Estimated by a model fitted to DFT

Compound & Functional & Remark & Ideal work of separation (W$_{sep}$) [J/m^2] \\
\hline
NbAs(001)/Ca$_{3}$BiN(100) & estimated r²SCAN+rVV10 & this method failed a lab check: work of separation & 2.12 \\
VB(010)/CsBr(110) & estimated r²SCAN+rVV10 & this method failed a lab check: work of separation & 0.65 \\
orthorhombic Y3Ge4 (001)/tetragonal Cu2ZnGeS4 (001) stack & estimated r²SCAN+rVV10 & this method failed a lab check: work of separation & 1.67 \\
Pt$_{3}$Si(10$\bar{1}$)/SmSF(001) & estimated r²SCAN+rVV10 & this method failed a lab check: work of separation & 1.18 \\